# Neural-network predictions for real and hypothetical materials

1. Ni3Zn in R-3m, no. 166: ML-DFT-r2SCAN absorption of a small sphere in water (700 to 1350 nm) 3.9 μm²/μm³
2. Ag5(SSi4)F2 in Amm2, no. 38: ML-DFT-r2SCAN interband ε2 (3 eV) 10